Learned estimates of DFT results for known or invented materials

- Li<sub>4</sub>PaS<sub>4</sub> (P6<sub>3</sub>mc): ML-r²SCAN optical dielectric constant calculated with r2SCAN 4.8